ML estimates for known or invented materials

Q: What does ML-r2SCAN give for ScIrAu in P-62m, hexagonal?
A: The shear modulus is 55 GPa.